Learned estimates of DFT results for possibly hypothetical materials:

With ML-HSE06 + spin-orbit coupling, we obtain for Al0.875Ga0.125N/In0.25Al0.625Ga0.125N on AlN(0001) (remark: this method failed a lab check) an electron barrier from the first layer into the second of -1.3 eV.

Calculations on an In₀.₁₈₇₅Ga₀.₈₁₂₅As₀.₅₆₂₅P₀.₄₃₇₅/aluminum arsenide heterostructure grown on GaP₀.₂₅Sb₀.₇₅(001) with ML-HSE06 + spin-orbit coupling (remark: this method failed a lab check) yield an electron barrier from the first layer into the second of 0.3 eV.

Calculations on In0.9375Ga0.0625As0.25P0.75/In0.1875Al0.8125As0.75Sb0.25 on InP(001) with ML-HSE06 + spin-orbit coupling (remark: this method failed a lab check) yield an electron barrier from the first layer into the second of 0.7 eV.

With ML-HSE06 + spin-orbit coupling, we obtain for an In₀.₂₅Ga₀.₇₅P/AlAs₀.₅P₀.₅ heterostructure grown on GaAs₀.₆₂₅P₀.₃₇₅(001) (remark: this method failed a lab check) an electron barrier from the first layer into the second of -0.4 eV.

Calculations on a GaAs₀.₈₇₅P₀.₁₂₅/In₀.₁₈₇₅Al₀.₅Ga₀.₃₁₂₅As heterostructure grown on GaAs(001) with ML-HSE06 + spin-orbit coupling (remark: this method failed a lab check) yield an electron barrier from the first layer into the second of 0.2 eV.

With ML-HSE06 + spin-orbit coupling, we obtain for a Si₀.₈₄₃₇₅Ge₀.₁₅₆₂₅/germanium heterostructure grown on Ge(001) (remark: this method failed a lab check) an electron barrier from the first layer into the second of 0.7 eV.

With ML-HSE06 + spin-orbit coupling, we obtain for an AlAs₀.₃₁₂₅Sb₀.₆₈₇₅/In₀.₀₆₂₅Ga₀.₉₃₇₅As₀.₀₆₂₅Sb₀.₉₃₇₅ heterostructure grown on InP(110) (remark: this method failed a lab check) an electron barrier from the first layer into the second of -0.1 eV.

With ML-HSE06 + spin-orbit coupling, we obtain for an aluminum phosphide/GaAs₀.₈₇₅P₀.₁₂₅ heterostructure grown on Ge₀.₉Sn₀.₁(001) (remark: this method failed a lab check) an electron barrier from the first layer into the second of 0.3 eV.

With ML-HSE06 + spin-orbit coupling, we obtain for an In₀.₉₃₇₅Ga₀.₀₆₂₅As₀.₅P₀.₄₃₇₅Sb₀.₀₆₂₅/indium arsenide heterostructure grown on Zn₀.₅₇₅Cd₀.₄₂₅Se(001) (remark: this method failed a lab check) an electron barrier from the first layer into the second of -0.2 eV.

With ML-HSE06 + spin-orbit coupling, we obtain for an Al₀.₇₅Ga₀.₂₅As₀.₅₆₂₅Sb₀.₄₃₇₅/cadmium selenide heterostructure grown on InP(001) (remark: this method failed a lab check) an electron barrier from the first layer into the second of -1.1 eV.

With ML-HSE06 + spin-orbit coupling, we obtain for an AlAs₀.₅₆₂₅P₀.₄₃₇₅/silicon heterostructure grown on Ge(001) (remark: this method failed a lab check) an electron barrier from the first layer into the second of -0.5 eV.

With ML-HSE06 + spin-orbit coupling, we obtain for an In₀.₂₅Ga₀.₇₅As₀.₁₂₅Sb₀.₈₇₅/In₀.₃₁₂₅Ga₀.₆₈₇₅As heterostructure grown on InP(001) (remark: this method failed a lab check) an electron barrier from the first layer into the second of -0.6 eV.

Calculations on a Hg₀.₅₆₂₅Zn₀.₄₃₇₅S₀.₉₃₇₅Se₀.₀₆₂₅/In₀.₃₁₂₅Al₀.₆₈₇₅As₀.₈₇₅P₀.₁₂₅ heterostructure grown on In₀.₆₂₅Al₀.₃₇₅Sb(001) with ML-HSE06 + spin-orbit coupling (remark: this method failed a lab check) yield an electron barrier from the first layer into the second of 0.9 eV.

With ML-HSE06 + spin-orbit coupling, we obtain for an In₀.₅₆₂₅Ga₀.₄₃₇₅As/gallium arsenide heterostructure grown on GaAs(001) (remark: this method failed a lab check) an electron barrier from the first layer into the second of 0.4 eV.

Calculations on an In₀.₈₁₂₅Ga₀.₁₈₇₅As/Hg₀.₆₂₅Zn₀.₃₇₅S₀.₁₈₇₅Se₀.₆₂₅Te₀.₁₈₇₅ heterostructure grown on GaAs₀.₃₁₂₅Sb₀.₆₈₇₅(001) with ML-HSE06 + spin-orbit coupling (remark: this method failed a lab check) yield an electron barrier from the first layer into the second of -0.2 eV.

With ML-HSE06 + spin-orbit coupling, we obtain for Al0.25Ga0.75As0.625P0.375/AlAs0.5P0.5 on Ge(110) (remark: this method failed a lab check) an electron barrier from the first layer into the second of -0.3 eV.

With ML-HSE06 + spin-orbit coupling, we obtain for an In₀.₉₃₇₅Al₀.₀₆₂₅As₀.₁₂₅P₀.₈₇₅/Al₀.₀₆₂₅Ga₀.₉₃₇₅Sb heterostructure grown on InAs₀.₂₅P₀.₇₅(001) (remark: this method failed a lab check) an electron barrier from the first layer into the second of 0.6 eV.

With ML-HSE06 + spin-orbit coupling, we obtain for an In₀.₃₁₂₅Al₀.₃₇₅Ga₀.₃₁₂₅As₀.₂₅Sb₀.₇₅/In₀.₁₂₅Ga₀.₈₇₅As₀.₃₁₂₅Sb₀.₆₈₇₅ heterostructure grown on GaAs(001) (remark: this method failed a lab check) an electron barrier from the first layer into the second of 0.0 eV.

With ML-HSE06 + spin-orbit coupling, we obtain for GaAs0.125Sb0.875/GaAs0.0625Sb0.9375 on In0.4375Ga0.5625As(001) (remark: this method failed a lab check) an electron barrier from the first layer into the second of 0.0 eV.

Calculations on Zn0.875Mg0.125S0.25Te0.75/Cd0.1875Mg0.8125Se0.8125Te0.1875 on InP(001) with ML-HSE06 + spin-orbit coupling (remark: this method failed a lab check) yield an electron barrier from the first layer into the second of -0.2 eV.

With ML-HSE06 + spin-orbit coupling, we obtain for In0.625Ga0.375As/MgSe0.75Te0.25 on Zn0.375Cd0.625Se(001) (remark: this method failed a lab check) an electron barrier from the first layer into the second of 1.2 eV.

Calculations on an Al₀.₂₅Ga₀.₇₅As₀.₅P₀.₅/In₀.₅Al₀.₅As₀.₂₅P₀.₇₅ heterostructure grown on GaAs(110) with ML-HSE06 + spin-orbit coupling (remark: this method failed a lab check) yield an electron barrier from the first layer into the second of -0.2 eV.

Calculations on Zn0.6875Mg0.3125S0.625Te0.375/MgSe on InP(001) with ML-HSE06 + spin-orbit coupling (remark: this method failed a lab check) yield an electron barrier from the first layer into the second of 0.2 eV.

With ML-HSE06 + spin-orbit coupling, we obtain for a GaAs₀.₃₁₂₅P₀.₆₈₇₅/Al₀.₁₂₅Ga₀.₈₇₅As heterostructure grown on GaAs(001) (remark: this method failed a lab check) an electron barrier from the first layer into the second of -0.1 eV.

With ML-HSE06 + spin-orbit coupling, we obtain for a Si₀.₈₁₂₅Ge₀.₀₆₂₅Sn₀.₁₂₅/Si₀.₀₆₂₅Ge₀.₉₃₇₅ heterostructure grown on Si₀.₅₃₁₂₅Ge₀.₄₆₈₇₅(001) (remark: this method failed a lab check) an electron barrier from the first layer into the second of 0.4 eV.

With ML-HSE06 + spin-orbit coupling, we obtain for an InP₀.₆₂₅Sb₀.₃₇₅/In₀.₆₂₅Al₀.₃₇₅Sb heterostructure grown on InAs(001) (remark: this method failed a lab check) an electron barrier from the first layer into the second of 0.8 eV.

Calculations on a Si₀.₇₅Ge₀.₂₅/Ge₀.₈₇₅Sn₀.₁₂₅ heterostructure grown on Si(110) with ML-HSE06 + spin-orbit coupling (remark: this method failed a lab check) yield an electron barrier from the first layer into the second of -0.2 eV.

With ML-HSE06 + spin-orbit coupling, we obtain for a germanium/In₀.₁₈₇₅Ga₀.₈₁₂₅As₀.₁₈₇₅P₀.₈₁₂₅ heterostructure grown on AlAs(001) (remark: this method failed a lab check) an electron barrier from the first layer into the second of 0.2 eV.

Calculations on an In₀.₈₇₅Ga₀.₁₂₅As/In₀.₆₂₅Al₀.₁₈₇₅Ga₀.₁₈₇₅As₀.₇₅Sb₀.₂₅ heterostructure grown on In₀.₃₇₅Al₀.₆₂₅As(001) with ML-HSE06 + spin-orbit coupling (remark: this method failed a lab check) yield an electron barrier from the first layer into the second of 0.4 eV.

Calculations on an aluminum phosphide/GaAs₀.₁₈₇₅P₀.₈₁₂₅ heterostructure grown on In₀.₃₇₅Al₀.₆₂₅As₀.₃₇₅P₀.₆₂₅(110) with ML-HSE06 + spin-orbit coupling (remark: this method failed a lab check) yield an electron barrier from the first layer into the second of 0.3 eV.

Calculations on a gallium antimonide/Hg₀.₅Cd₀.₅Se₀.₆₂₅Te₀.₃₇₅ heterostructure grown on CdS₀.₄₃₇₅Te₀.₅₆₂₅(001) with ML-HSE06 + spin-orbit coupling (remark: this method failed a lab check) yield an electron barrier from the first layer into the second of -0.8 eV.

With ML-HSE06 + spin-orbit coupling, we obtain for In0.4375Ga0.5625As0.6875P0.3125/AlP on GaP(001) (remark: this method failed a lab check) an electron barrier from the first layer into the second of -0.2 eV.